* CaRu(CO3)2 in R-3, #148: ML-r2SCAN Pugh's ratio B/G 2.67
* Y4Sc2Ge3O3 in R3m, #160: ML-r2SCAN Pugh's ratio B/G 1.75
* K12Hf2ZrPt3 in P3m1, #156: ML-r2SCAN Pugh's ratio B/G 2.30
* Y6ScS5 in C2/m: ML-r2SCAN Pugh's ratio B/G 1.87
* Sr2NiSn3MoPt6 in P-4m2, #115: ML-r2SCAN Pugh's ratio B/G 3.55
* Ti2Al3Bi13O28 in P2_1/m, #11: ML-r2SCAN Pugh's ratio B/G 1.79
* TeS in Fm-3m, #225: ML-r2SCAN+rVV10 Pugh's ratio B/G 5.67
* AlIn3 in P3121: ML-r2SCAN Pugh's ratio B/G 4.75
* MnTi3Se6S2 in C2/m, #12: ML-r2SCAN+rVV10 Pugh's ratio B/G 1.73
* In9Si5 in P6_3/m, #176: ML-r2SCAN Pugh's ratio B/G 3.33
* LaK2(MoO4)4 in C2/m, #12: ML-r2SCAN Pugh's ratio B/G 2.18
* CaNiAl in Pnma: ML-r2SCAN Pugh's ratio B/G 2.14